Machine-learning estimates, not calculations

Calculations on the interface between Na(110) and LiF(110) with ML-r2SCAN+rVV10 (remark: this method failed a lab check: a work of adhesion's change between two substrates) yield a work of separation W_sep of 0.4 J m⁻².
Calculations on the rhombohedral B(011̄2)/orthorhombic GeAsSe(001) interface with ML-r2SCAN+rVV10 yield a work of separation W_sep of 1.9 J m⁻².
Calculations on the monoclinic As₂S₃(010)/cubic RuSi(110) interface with ML-r2SCAN+rVV10 yield a work of separation W_sep of 1.2 J m⁻².
With ML-r2SCAN+rVV10, we obtain for the hexagonal TiSe(101̄0)/CsCl-type HoRh(111) interface a work of separation W_sep of 2.4 J m⁻².
With ML-r2SCAN+rVV10, we obtain for the cubic MgAu(100)/cubic V₃Si(100) interface a work of separation W_sep of 3.3 J m⁻².
With ML-r2SCAN+rVV10, we obtain for the rhombohedral NiTiO₃(0001)/rhombohedral KLaTe₂(101̄1) interface a work of separation W_sep of 0.8 J m⁻².
Calculations on P4132 Nb3Al2C(100) on P6/mmm TaB2(10-12) with ML-r2SCAN+rVV10 yield a work of separation W_sep of 4 J m⁻².
With ML-r2SCAN+rVV10, we obtain for the face-centered cubic Pt(111)/hexagonal YSi₂(101̄0) interface a work of separation W_sep of 4.1 J m⁻².
With ML-r2SCAN+rVV10, we obtain for the cubic ScPt(110)/hexagonal WSe₂(0001) interface (remark: this method failed a lab check: work of separation) a work of separation W_sep of 0.8 J m⁻².
Calculations on P4/mmm CoPt(101) on Cmmm BiTi8O7(010) with ML-r2SCAN+rVV10 yield a work of separation W_sep of 3 J m⁻².
With ML-r2SCAN+rVV10, we obtain for P63/mmc Ti2AlC(0001) on R-3m RbErO2(0001) (remark: this method failed a lab check: work of separation) a work of separation W_sep of 0.3 J m⁻².
Calculations on the fcc Cu(110)/cubic GaP(110) interface with ML-r2SCAN+rVV10 (remark: this method failed a lab check: work of separation) yield a work of separation W_sep of 1.9 J m⁻².
With ML-r2SCAN+rVV10, we obtain for the hexagonal close-packed Os(0001)/hexagonal Ti₂GaC(101̄0) interface a work of separation W_sep of 2.7 J m⁻².
With ML-r2SCAN+rVV10, we obtain for the hexagonal NiAs(101̄1)/cubic RbBr(100) interface (remark: this method failed a lab check: work of separation) a work of separation W_sep of 0.5 J m⁻².
With ML-r2SCAN+rVV10, we obtain for I4/mcm Mo5Si3(110) on R-3m YOF(0001) (remark: this method failed a lab check: work of separation) a work of separation W_sep of 0.7 J m⁻².
Calculations on the C49 ZrSi₂(010)/orthorhombic CaTi₂O₄(010) interface with ML-r2SCAN+rVV10 yield a work of separation W_sep of 2.3 J m⁻².
Calculations on the cubic ScPt₃(111)/CrSi2-type NbGe₂(101̄0) interface with ML-r2SCAN+rVV10 yield a work of separation W_sep of 3.2 J m⁻².
Calculations on the α-V₃S(100)/tetragonal LaOBr(001) interface with ML-r2SCAN+rVV10 (remark: this method failed a lab check: work of separation) yield a work of separation W_sep of 0.8 J m⁻².
Calculations on the tetragonal Hf₃Ge₂(111)/cubic ScPt(110) interface with ML-r2SCAN+rVV10 yield a work of separation W_sep of 2.8 J m⁻².
With ML-r2SCAN+rVV10, we obtain for the trigonal Li₂CeP₂(0001)/orthorhombic PbBr₂(001) interface a work of separation W_sep of 0.4 J m⁻².
With ML-r2SCAN+rVV10, we obtain for the tetragonal PdHg(101)/orthorhombic Zr₃AlN(001) interface a work of separation W_sep of 2.8 J m⁻².
Calculations on the cubic AcH₂(110)/hexagonal Ti₂AlC(0001) interface with ML-r2SCAN+rVV10 yield a work of separation W_sep of 1.4 J m⁻².
With ML-r2SCAN+rVV10, we obtain for the hexagonal Ti(101̄0)/α-GaGeTe(0001) interface (remark: this method failed a lab check: work of separation) a work of separation W_sep of 1.8 J m⁻².
Calculations on the orthorhombic CaTi₂O₄(001)/tetragonal KAlF₄(001) interface with ML-r2SCAN+rVV10 (remark: this method failed a lab check: work of separation) yield a work of separation W_sep of 0.5 J m⁻².
With ML-r2SCAN+rVV10, we obtain for the MAX-phase Zr₂InN(0001)/tetragonal TiAlN₂(001) [rock salt (100)] interface a work of separation W_sep of 3.2 J m⁻².
With ML-r2SCAN+rVV10, we obtain for the t-HfO₂(001)/hexagonal WS₂(0001) interface a work of separation W_sep of 0.4 J m⁻².
With ML-r2SCAN+rVV10, we obtain for P6/mmm ScB2(11-20) on P4/mmm FePt(001) a work of separation W_sep of 4.2 J m⁻².
Calculations on the FeB-type ZrGe(001)/monoclinic Ta₆S(001) interface with ML-r2SCAN+rVV10 yield a work of separation W_sep of 3.7 J m⁻².
With ML-r2SCAN+rVV10, we obtain for the NaCl-type LaBi(100)/hexagonal Nb₃Se₄(101̄0) interface a work of separation W_sep of 1.1 J m⁻².
With ML-r2SCAN+rVV10, we obtain for the interface between Al(111) and CaO(001) (remark: this method failed a lab check: a work of adhesion's change between two substrates) a work of separation W_sep of 0.9 J m⁻².
With ML-r2SCAN+rVV10, we obtain for the cubic LaRh₂(111)/tetragonal TiH₂(101) interface a work of separation W_sep of 2.1 J m⁻².
Calculations on Hf(0001) on Al-ended AlB2(0001) (aluminium diboride structure) with ML-r2SCAN+rVV10 (remark: this method has passed no lab check, and failed one on pairs that react) yield a work of separation W_sep of 3.8 J m⁻².